Provenance: each value below was estimated by a machine-learned model emulating the named method, and none was calculated or measured. Some random noise has been added.

For reference, the ML-estimated HSE06 pairing energy (isolated neutral defects minus neutral pair, positive if bound) for ZnTe (F-43m) containing a single Ni atom replacing Zn and Bi at a site normally held by Zn as nearest neighbours is about 1.1 eV.
Our ML-estimated HSE06 estimate of the binding energy (drop in energy from two distant neutral defects to one neutral pair) for 3C-SiC with a single H interstitial sitting right next to Cu on the Si sublattice is 3.3 eV.
ML-estimated HSE06 neutral complex binding energy for an adsorbed Ru atom and one Se atom in place of a host S atom on neighbouring sites in monolayer MoS2: 0.53 eV.
Modelling GaN with substitutional La on the Ga site sitting right next to C occupying one Ga site with ML-estimated HSE06, one finds that the binding energy (neutral pair relative to its separate neutral parts, positive if bound) is 1.7 eV.
With exchange and correlation described by ML-estimated HSE06, the defect-pair binding energy (all species neutral, positive for attraction) for a defect pair in HfZrO4 with Ti at a site normally held by Zr next to the N interstitial is about 1.4 eV.
System: vanadium substituting for Hf and the B-on-Hf substitution on neighbouring sites in monoclinic HfO2; functional: ML-estimated HSE06; binding energy (neutral pair relative to its separate neutral parts, positive if bound): about 4.6 eV.
The ML-estimated HSE06 result for the binding energy (energy released when two neutral defects form a neutral pair) of the 1NN complex of Cu at an interstitial site with a single Cl interstitial in SnO2 (P42/mnm) is about 1.72 eV.
If ML-estimated HSE06 is used for a single Al interstitial as a nearest neighbour of C on the O sublattice in In2O3, the resulting defect-pair binding energy (all species neutral, positive for attraction) is 3.2 eV.
Going by ML-estimated HSE06, the neutral binding energy (referenced to the two isolated neutral defects, positive if pairing is favoured) for SrTiO3 (I4/mcm) containing Se occupying one O site and the Ti_i defect as nearest neighbours should be about 1.12 eV.
Using ML-estimated HSE06, we find that the binding energy for Cr on the Zr sublattice and the Zr monovacancy in adjacent positions in the HfZrO4 (Pc) lattice (remark: all defects neutral) is 1.79 eV.
The table lists the ML-estimated HSE06 association energy (energy released on pairing, with all species neutral) for an empty O lattice site paired with Au substituting for Al at nearest-neighbour distance in α-Al2O3 as 7.2 eV.
For a system consisting of a complex of vanadium substituting for Zr and an interstitial Zr atom at nearest-neighbour separation in ZrSiO4 (I41/amd), the ML-estimated HSE06 complex binding energy (sum of the two neutral formation energies minus that of the neutral pair) is about 3.3 eV.
At the ML-estimated HSE06 level, the binding energy (separated minus paired, all defects neutral) for the defect formed when the Ca monovacancy captures one Cu atom in an interstitial position in fluorite CaF2 is about 8.7 eV.
The ML-estimated HSE06 result for the pair binding energy (neutral charge states, negative if unbound) of a complex of an extra Ta atom between lattice sites and interstitial Au at nearest-neighbour separation in θ-Al2O3 is about 1.9 eV.
